At the ML-LDA level, Ge2Te3 (space group R-3m, #166) shows a shear modulus of elasticity of 11.5 GPa. According to ML-r²SCAN, amorphous Fe46B25Co29 (remark: a learned potential made the glass; the modulus is about 15% above a fully relaxed glass's) has a Young modulus of 191 GPa. At the ML model of a dielectric-dependent hybrid + SOC level, the junction between BaHf0.5Ge0.5O3 and LaAl0.5Sc0.5O3, pseudomorphic on BiAl0.75Sc0.25O3(001) (remark: this method failed a lab check) shows a valence band offset of the first layer with respect to the second layer of -0.36 eV. At the ML-r²SCAN level, crystalline AgC on amorphous Al2O3 with 4.5 O/nm² between them (remark: a learned potential made the glass; this method failed a lab check) shows a metal gate effective work function of 5.06 eV. According to ML-r2SCAN+rVV10, Mg23Zn8VSe32 (space group P-42m) has a ΔE_f of -1.24 eV per atom. At the ML-r²SCAN level, La2V3Ge4 (space group P21/c) shows a predicted band gap of 0.00 eV. According to ML-r²SCAN, Ag2SiO3 (space group Aem2, #39) has a predicted band gap of 0.76 eV. At the ML-r2SCAN+rVV10 level, melt-quenched amorphous P0.56Sc0.44O2.06 (remark: a learned potential made the glass) shows a Young modulus of 70 GPa. At the ML-r²SCAN level, the (110) surface plane of ordered In0.75Al0.25 (space group Fm-3m, #225) shows a DFT-r2SCAN adsorption energy of atomic nitrogen of -0.07 eV. At the ML-r2SCAN with hybrid band edges level, Tm0.7Nb0.3O1.8 on top of 4H-SiC (remark: a learned potential made the glass; this method failed a lab check; 4f levels left out) shows a conduction band offset of the insulator with respect to the semiconductor of -0.08 eV. According to ML-HSE06, NaCoPtO4 (space group Pc) has an ε_∞ of 5.59. According to ML-r2SCAN+rVV10, the Pb (111)–La2SiO5 (100) interface (remark: this method failed a lab check) has a W_sep of 0.58 J/m2. At the ML-r2SCAN+rVV10 with HSE06 band edges level, a Sn substitutional on Bi (Sn(Bi)) in BiF5 (space group I4/m, #87) (remark: further charges may be stable) shows a donor level (0/+1) above E_v of 1.34 eV. According to ML-r2SCAN+rVV10 with HSE06 band edges, the Nb (110)/1L-GeSe contact (remark: this method failed a lab check) has an electron injection barrier of 0.99 eV. According to ML-PBEsol + SOC, InLu3C (space group Pm-3m, #221) has an electron-phonon resistivity at 300 K of 44.2 μΩ-cm. According to ML-r²SCAN, IrZn8Pd3 (space group R3m, #160) has an intraband plasma frequency of 4.76 eV. At the ML-r2SCAN with HSE06's shift level, melt-quenched amorphous Si0.44B0.32Zn0.18Ca0.06O1.6 (remark: a learned potential made the glass; this method failed a lab check) shows a predicted Tauc optical gap of 5.57 eV. According to ML-r2SCAN+rVV10, the (311) surface plane of Bi3S4 (space group Fd-3m, #227) has a surface energy of 0.22 J/m2. According to ML-r2SCAN with HSE06 band edges, Ce on Li's site in Li8N2Se (space group I41md) (remark: further charges may be stable) has a donor level (0/+1) above E_v of 2.87 eV. According to ML-r²SCAN, Pd4Ga6SmBa (space group P63mc, #186) has a ΔE_f of -0.71 eV per atom. At the ML-r²SCAN level, amorphous As38Ge26Te36 (remark: a learned potential made the glass) shows an ε_s of 21.0. According to ML-r²SCAN, a neutral La monovacancy (V(La)) in Pd4Sc2La (space group I4/mmm, #139) (in the lanthanum-rich limit) has a ΔE_f of 3.02 eV. At the ML-r²SCAN level, Cu3Ti/SiO2 (remark: a learned potential made the glass) shows an unrelaxed work of separation of 0.99 J/m2. According to ML-r2SCAN with hybrid band edges, Ga2O3 on top of Ga2AsP (remark: a learned potential made the glass; this method failed a lab check) has a conduction band offset of the insulator with respect to the semiconductor of -0.51 eV. According to ML-r²SCAN, ZnBa2Se2F2 (space group Cc, #9) has a CBM effective mass of 0.38 mₑ. At the ML-r2SCAN+rVV10 level, C2/m As2Te3(001) on I4/mmm Sm2O2Te(101) (remark: this method failed a lab check) shows a W_sep of 0.55 J/m2. According to ML-r2SCAN+U, Mo8O15F12 (space group P-3c1, #165) has a ΔE_f of -2.32 eV per atom. At the ML-r²SCAN level, a-Ta0.58Zr0.28P0.14 (remark: a learned potential made the glass; the modulus is about 15% above a fully relaxed glass's) shows a Young modulus of 134 GPa. According to ML-r2SCAN+U+rVV10 and HSE06, Zn(HCrO3)2·2H2O (space group P21/c, #14) has a static k value of 7.6. According to ML-r2SCAN+rVV10, amorphous Si43Al26Zr16B15 oxynitride with 16% N (remark: a learned potential made the glass) has a density of 3.03 g/cc. According to ML-HSE06, melt-quenched amorphous Si0.53Y0.32Sc0.15O1.765 (remark: a learned potential made the glass) has a predicted band gap (tail states included) of 5.74 eV. According to ML-r²SCAN, Zn3PtNi4 (space group P4/mmm, #123) has a predicted band gap of 0.00 eV.